Machine-learning estimates, not calculations

the Cd(101̄1)/YIr₂(110) interface was studied in ML-estimated r²SCAN+rVV10, where its work of separation W_sep equals 3.01 J m⁻². the Na₂Te(110)/Sr₃GeO(100) interface was studied in ML-estimated r²SCAN+rVV10, where its work of separation W_sep equals 0.65 J m⁻². Within ML-estimated r²SCAN+rVV10, the Na₂Se(111)/LaOF(101) interface is found to have a work of separation W_sep of 0.43 J m⁻². Within ML-estimated r²SCAN+rVV10, I41/amd Mo2N(100) on P-3m1 CaCd2As2(0001) (remark: this method failed a lab check: work of separation) is found to have a work of separation W_sep of 1.4 J m⁻². Within ML-estimated r²SCAN+rVV10, the NbSe₂(0001)/Fe₃Al(110) interface is found to have a work of separation W_sep of 1.85 J m⁻². the Mo₃Si(110)/Li₂S(110) interface was studied in ML-estimated r²SCAN+rVV10 (remark: this method failed a lab check: work of separation), where its work of separation W_sep equals 1.71 J m⁻². the NbRuSb(100)/ZnAl₂Te₄(100) interface was studied in ML-estimated r²SCAN+rVV10, where its work of separation W_sep equals 1.22 J m⁻². Within ML-estimated r²SCAN+rVV10, the TaO₂(110)/Nb₅Se₄(100) interface is found to have a work of separation W_sep of 0.49 J m⁻². Fm-3m LaS(100) on Cmc21 Sr2Nb2O7(010) was studied in ML-estimated r²SCAN+rVV10 (remark: this method failed a lab check: work of separation), where its work of separation W_sep equals 1.28 J m⁻². the NdSe(100)/Hf₅Te₄(110) interface was studied in ML-estimated r²SCAN+rVV10, where its work of separation W_sep equals 0.91 J m⁻². Fm-3m NdSb(100) on R-3m Ba2NF(10-14) was studied in ML-estimated r²SCAN+rVV10 (remark: this method failed a lab check: work of separation), where its work of separation W_sep equals 0.74 J m⁻². the FeNi(100)/Rb₂PtCl₆(111) interface was studied in ML-estimated r²SCAN+rVV10 (remark: this method failed a lab check: work of separation), where its work of separation W_sep equals 1.33 J m⁻². the cubic CdSe(110)/SrMoO₄(112) interface was studied in ML-estimated r²SCAN+rVV10, where its work of separation W_sep equals 0.37 J m⁻². R-3m RbDyS2(10-11) on P-3m1 CaZn2As2(10-11) was studied in ML-estimated r²SCAN+rVV10, where its work of separation W_sep equals 0.63 J m⁻². the CdF₂(111)/Xe(111) interface was studied in ML-estimated r²SCAN+rVV10, where its work of separation W_sep equals 0.18 J m⁻². P42/mnm TaO2(101) on Pm-3m FeRh(110) was studied in ML-estimated r²SCAN+rVV10, where its work of separation W_sep equals 2.24 J m⁻². the Ti₂AlC(0001)/TaBO₄(110) interface was studied in ML-estimated r²SCAN+rVV10 (remark: this method failed a lab check: work of separation), where its work of separation W_sep equals 3.58 J m⁻². Within ML-estimated r²SCAN+rVV10, the NiAl(110)/BaMgF₄(010) interface (remark: this method failed a lab check: work of separation) is found to have a work of separation W_sep of 0.67 J m⁻². Within ML-estimated r²SCAN+rVV10, the ScAs(100)/SrS₂(001) interface (remark: this method failed a lab check: work of separation) is found to have a work of separation W_sep of 0.99 J m⁻². the TiB₂(101̄1)/HoHg(110) interface was studied in ML-estimated r²SCAN+rVV10, where its work of separation W_sep equals 2.61 J m⁻². Within ML-estimated r²SCAN+rVV10, the B-ended Ta₂B(001) (CuAl2 structure)–Pd(001) interface (remark: this method has passed no lab check, and failed one on pairs that react) is found to have a work of separation W_sep of 4.6 J m⁻². Fd-3m YNi2(110) on Pbcn Rh2S3(001) was studied in ML-estimated r²SCAN+rVV10 (remark: this method failed a lab check: work of separation), where its work of separation W_sep equals 3.41 J m⁻². the VP(101̄0)/MgF₂(100) interface was studied in ML-estimated r²SCAN+rVV10 (remark: this method failed a lab check: work of separation), where its work of separation W_sep equals 0.24 J m⁻². the YSi(001)/RbO(011) interface was studied in ML-estimated r²SCAN+rVV10 (remark: this method failed a lab check: work of separation), where its work of separation W_sep equals 0.7 J m⁻².